Surrogate-model predictions

| crystal | method | remark | W_sep [J/m²] |
|---|---|---|---|
| monoclinic HfZrO4(001) [ferroelectric hafnia (100)] with a MnS(100) overlayer | surrogate r²SCAN+rVV10 | - | 1.53 |
| Ni3N(10-11) with a Ni2Ge(001) overlayer | surrogate r²SCAN+rVV10 | - | 4 |
| P-6m2 MoC(10-10) on Cmcm YGe(010) | surrogate r²SCAN+rVV10 | - | 2.98 |
| Os(0001) on ZnTiO3(10−14) | surrogate r²SCAN+rVV10 | this method failed a lab check: a work of adhesion's change between two substrates | 1.78 |
| PaAs(100) with a Pt(100) overlayer | surrogate r²SCAN+rVV10 | - | 4.47 |
| PtO2(100) with a cubic LaAlO3(110) overlayer | surrogate r²SCAN+rVV10 | - | 3.19 |
| LuPO4(100) with an InAs(110) overlayer | surrogate r²SCAN+rVV10 | - | 0.71 |
| HfSiS(001) with a Li(100) overlayer | surrogate r²SCAN+rVV10 | - | 1.13 |
| Tb2O2Te(103) with a NbSb2(001) overlayer | surrogate r²SCAN+rVV10 | this method failed a lab check: work of separation | 1.39 |
| KH(110) with a ScSb(100) overlayer | surrogate r²SCAN+rVV10 | this method failed a lab check: work of separation | 0.56 |
| Cmcm ZrSi(111) on C2/m As2Te3(100) | surrogate r²SCAN+rVV10 | this method failed a lab check: work of separation | 0.75 |
| Pnma PtGe(101) on P42/mnm Ti2N(111) | surrogate r²SCAN+rVV10 | - | 3.73 |
| Y2C(0001) with a LaMg2(111) overlayer | surrogate r²SCAN+rVV10 | - | 1.87 |
| I4/mcm Ta2Si(101) on Pbam Ru5Si3(010) | surrogate r²SCAN+rVV10 | - | 4.9 |
| LaRh2(100) with a Th(100) overlayer | surrogate r²SCAN+rVV10 | - | 3.36 |
| Pm-3m SrMg(111) on Fm-3m PaN(111) | surrogate r²SCAN+rVV10 | - | 1.92 |
| tetragonal HfO2(100) with a Mo3Ge(110) overlayer | surrogate r²SCAN+rVV10 | this method failed a lab check: work of separation | 2.17 |
| Pm-3m ScRh3(100) on I-42m Cu2CdSnS4(001) | surrogate r²SCAN+rVV10 | this method failed a lab check: work of separation | 2.44 |
| KInTe2(110) with a Mo2C(010) overlayer | surrogate r²SCAN+rVV10 | this method failed a lab check: work of separation | 1.82 |
| NiSb2(110) with an YGe3(010) overlayer | surrogate r²SCAN+rVV10 | - | 2.48 |
| YGe3(010) with a Pd3Sn(100) overlayer | surrogate r²SCAN+rVV10 | - | 4.04 |
| MoC(10-10) with a SrMg(100) overlayer | surrogate r²SCAN+rVV10 | - | 2.67 |
| Hf(10-11) with a ZrRh3(111) overlayer | surrogate r²SCAN+rVV10 | - | 4.91 |
| Sr2Nb2O7(010) with an AlAs(110) overlayer | surrogate r²SCAN+rVV10 | - | 1.23 |